AlPdAu2Ca in I-4m2 by ML-r²SCAN => lowest volume plasmon energy Ep 10.4 eV
Ti3Ga2SnRh2Au2 in Im-3m by ML-r²SCAN => lowest volume plasmon energy Ep 14.2 eV
Al2Au4Sr3 in Imm2 by ML-r²SCAN => lowest volume plasmon energy Ep 9.2 eV
CaRh2GeGa in P3m1 by ML-r²SCAN => lowest volume plasmon energy Ep 14.1 eV
SrAu3In4 in P-3m1 by ML-r²SCAN => lowest volume plasmon energy Ep 10.6 eV
Pd5Ga4In3Mn2 in I4/mmm by ML-r²SCAN => lowest volume plasmon energy Ep 13.0 eV
Ag8Cu6Co9Se26 in C2/m by ML-r²SCAN => lowest volume plasmon energy Ep 18.6 eV
CuZrHfSr3Si9 in P-3m1 by ML-r²SCAN => lowest volume plasmon energy Ep 15.1 eV